# Surrogate-model predictions for real and hypothetical materials (not first-principles results)

ML-DFT (r2SCAN) run on Y3Ge5/GaN(0001) interface finished: interfacial energy = 0.81 J/m2
ML-r2SCAN with HSE06's shift run on amorphous Mg35Nb32La18Ti15 oxide (remark: a learned potential made the glass; this method failed a lab check) finished: estimated Tauc gap = 4.46 eV